Estimated by a model fitted to DFT

Task: estimate the estimated HSE06 result for mobile interstitial Ta, q = +2 in θ-Al2O3.
Answer: kinetic barrier to long-range diffusion 1.52 eV